1. MoNiO6P (P-31c): ML-r2SCAN+U longitudinal sound speed 7.35 km/s
2. HoV2 (I4/mmm): ML-r2SCAN longitudinal sound speed 3.90 km/s
3. F6K2MoNa (Fm-3m): ML-r2SCAN+U longitudinal sound speed 4.93 km/s
4. MgSb2MnO6 (R3): ML-r2SCAN+U longitudinal sound speed 5.40 km/s
5. Co3N3SrTe5 (R3): ML-r2SCAN longitudinal sound speed 3.55 km/s
6. Y3NiGa3Cu2 (P-62m): ML-r2SCAN longitudinal sound speed 4.78 km/s
7. Cu2Fe3Ni (Pmm2): ML-r2SCAN longitudinal sound speed 5.42 km/s
8. In5Li5Pt2Y2 (P4/mbm): ML-r2SCAN longitudinal sound speed 3.91 km/s
9. AuC2Nb4S (P-6m2): ML-r2SCAN+rVV10 longitudinal sound speed 6.07 km/s
10. As4GeZr4 (P4_2/nmc): ML-r2SCAN+rVV10 longitudinal sound speed 5.48 km/s
11. Ir2MnTi (P4/mmm): ML-r2SCAN longitudinal sound speed 5.20 km/s
12. CaGaGe (Imm2): ML-r2SCAN longitudinal sound speed 4.65 km/s
13. Bi12S7Se4Te (R-3c): ML-r2SCAN longitudinal sound speed 2.84 km/s
14. BO11ScW3 (Cm): ML-r2SCAN longitudinal sound speed 6.05 km/s
15. Hf2NB (R-3m): ML-r2SCAN longitudinal sound speed 5.86 km/s
16. Au4Pd4Sc (I4/mmm): ML-r2SCAN longitudinal sound speed 4.01 km/s
17. Ag4STe (Amm2): ML-r2SCAN longitudinal sound speed 3.01 km/s
18. BCPdV (P4/nmm): ML-r2SCAN longitudinal sound speed 7.06 km/s
19. MoPd4 (I4/m): ML-r2SCAN longitudinal sound speed 5.24 km/s
20. MoNiTa (Imm2): ML-r2SCAN longitudinal sound speed 5.41 km/s
21. As7In8N (F-43m): ML-r2SCAN longitudinal sound speed 4.19 km/s
22. MgNiP2Zr2 (Pnma): ML-r2SCAN longitudinal sound speed 6.56 km/s
23. MoF2 (P42/mnm): ML-r2SCAN+U longitudinal sound speed 4.52 km/s
24. P2Y (P6/mmm): ML-r2SCAN longitudinal sound speed 6.07 km/s